Estimates from a network trained on simulations.

Sc2InSb in R-3m was studied in ML-DFT (r2SCAN), where its stiffness matrix element C13 equals 44 GPa.

Within ML-r²SCAN+U, triclinic Y23Fe8SbO48 in P1, #1 is found to have a stiffness matrix element C13 of 108 GPa.

Sc2NbAlB8 in P6/mmm was studied in ML-DFT (r2SCAN), where its stiffness matrix element C13 equals 62 GPa.

orthorhombic Ca6AgGa5 in Cmmm, #65 was studied in ML-DFT (r2SCAN), where its stiffness matrix element C13 equals 36 GPa.

Within ML-DFT (r2SCAN), Hf2Sn3O10 in Cmm2 is found to have a stiffness matrix element C13 of 151 GPa.

Within ML-DFT (r2SCAN), tetragonal Hf2CuZn4Sc3 in P-4m2, #115 is found to have a stiffness matrix element C13 of 75 GPa.

Within ML-DFT (r2SCAN), Nd(SO4)(OH) in P21/c is found to have a stiffness matrix element C13 of 59 GPa.

Within ML-DFT (r2SCAN), orthorhombic Zr5Ti5Nb2Al2Zn2 in Amm2, #38 is found to have a stiffness matrix element C13 of 81 GPa.

Within ML-DFT (r2SCAN), orthorhombic BaAsF5 in Pbcm, #57 is found to have a stiffness matrix element C13 of 22 GPa.

tetragonal HfTiInPt in P4mm, #99 was studied in ML-DFT (r2SCAN), where its stiffness matrix element C13 equals 107 GPa.

Within ML-DFT (r2SCAN), Ca2CoSn6 in Cmmm is found to have a stiffness matrix element C13 of 36 GPa.

monoclinic GeSe in C2, #5 was studied in ML-r²SCAN+rVV10, where its stiffness matrix element C13 equals 12 GPa.

Within ML-DFT (r2SCAN), tetragonal BaSc2AlO in P4/mmm, #123 is found to have a stiffness matrix element C13 of 35 GPa.

Within ML-r²SCAN+rVV10, CH8BLiN2O in C2/c is found to have a stiffness matrix element C13 of 11 GPa.

trigonal Ba7Sn13 in P-3m1, #164 was studied in ML-DFT (r2SCAN), where its stiffness matrix element C13 equals 19 GPa.

monoclinic DyWO4I in C2/m, #12 was studied in ML-DFT (r2SCAN), where its stiffness matrix element C13 equals 42 GPa.